The following values are all machine-learning estimates of the named functional's results, rather than calculations or measurements. Some random noise has been added.

For Cu at a site normally held by Ge next to a single Pd interstitial in germanium, the complex binding energy (sum of the two neutral formation energies minus that of the neutral pair) at the ML-predicted HSE06 level of theory is 1.23 eV.
Turning to silicon containing interstitial Li and an extra Pt atom between lattice sites as nearest neighbours (remark: all defects neutral), the ML-predicted HSE06 defect-pair binding energy amounts to 1.2 eV.
We report the ML-predicted HSE06 neutral-pair binding energy for the Cr_i defect as a nearest neighbour of interstitial Ti in Ge (Fd-3m) as 1.9 eV.
The pair stabilization energy (energy saved by combining two neutral defects into a neutral complex) obtained with ML-predicted HSE06 for the nearest-neighbour pair of a single Ti interstitial and one Co atom in place of a host Ge atom in germanium is about 2.3 eV.
The ML-predicted HSE06 pair stabilization energy (energy saved by combining two neutral defects into a neutral complex) for germanium with a substitutional La atom sitting right next to one C atom in an interstitial position is 2.2 eV.
The ML-predicted HSE06 prediction for the binding energy (cost of moving the two defects far apart, all species neutral) of one Ru atom in place of a host Si atom paired with a single Y atom replacing Ge at nearest-neighbour distance in SiGe, ordered as zinc blende (the real alloy is random) is 1.8 eV.
For the complex binding energy (sum of the two neutral formation energies minus that of the neutral pair) for interstitial Ta and an interstitial Hf atom in adjacent positions in the germanium lattice, the ML-predicted HSE06 value is 1.38 eV.
Our ML-predicted HSE06 estimate of the pair stabilization energy (energy saved by combining two neutral defects into a neutral complex) for a single Fe interstitial as a nearest neighbour of the N_Si substitutional defect in SiGe (F-43m) is 2.2 eV.
The predicted pair stabilization energy (energy saved by combining two neutral defects into a neutral complex) for a defect pair in germanium with one Ru atom in an interstitial position next to one Na atom in place of a host Ge atom, using ML-predicted HSE06, is 2.70 eV.
Our ML-predicted HSE06 estimate of the trapping energy (energy released when the neutral cluster binds one more neutral interstitial) for the Ti interstitial trapped by a vacancy decorated with four Sn on adjacent substitutional sites in germanium is 2.0 eV.
